Estimates, from a fitted model

For each compound: ML-estimated band gap [eV]; ML-estimated mean atomic volume [Å³/atom]; ML-estimated high-frequency dielectric constant; ML-estimated melting point [kelvin]; ML-estimated thermal conductivity [W/(m K)]
Li0.4Na0.6AsSe2 | 1.63 24 7.6 676 0.9
Cs2Al3AgSe6 | 2.85 31 4.23 1109 0.52
monoclinic BaBiAlTe4 (P2_1/m, no. 11) | 0.90 36 10.0 1100 0.47
Li2ReH9 | 5.00 8.5 3.40 552 2.6
Au0.7Cu0.3S | 0.78 19.4 11.8 916 1.8
BiCoN3 | 0.86 13.2 12.1 954 7.1
K2HfV2H22O19 | 3.91 9.9 2.62 593 1.2
Na2RhP2O8 | 2.41 12.1 2.92 1062 2.5
BaCeCu0.95Ag0.05S3 | 1.86 24 6.0 1573 0.9
Cd0.87Bi0.13O | 2.34 13.8 5.3 1446 2.1
InTe0.95S0.05 | 0.44 31 14.1 936 0.76
HoMnMo2O8 | 2.38 14.2 4.16 1484 2.2
Cu0.87Co2.13O4 | 0.79 9.5 7.8 1455 8
Ba2SmPO6 | 5.48 14.5 3.69 2143 2.2
KGd0.92Dy0.08S2 | 3.71 26 4.76 1819 2.5
In0.88Ge0.12Te | 0.65 32 13.2 879 0.68
AlSb0.95As0.05 | 1.62 29 10.0 1272 25
monoclinic Co2NiNb4Se12 (C2/m, no. 12) | 0.30 20 19.7 1312 1.8
Mg2SiTe2S2 | 2.53 26 5.9 1217 1.7
NaSnSe2 | 1.17 25 8.6 949 1.5
Ba0.41Ca0.59AgP | 1.10 22 11.4 1422 1.9
In0.8Ga0.03As0.97P0.2 | 0.74 26 12.6 1015 2.5
NaNi0.96Mg0.04BrO6 | 1.90 12.6 4.08 673 3.9
rhombohedral S2SmTl (R-3m, no. 166) | 2.04 27 7.0 1562 1.2